1. Hf2In4Ga (P4/mbm): ML-r2SCAN states at Fermi level 0.396 per eV per atom
2. orthorhombic Ag2AlCl7Zn (Imma): ML-r2SCAN + spin-orbit coupling r2SCAN gap with the coupling 3.14 eV
3. monoclinic As3In2O12Rb3 (C2/c): ML-r2SCAN shifted to the HSE06 gap refractive index at long wavelengths 1.70
4. tetragonal BaCaGe4Rh4 (P4/mmm): ML-r2SCAN elastic constant (C12) 70 GPa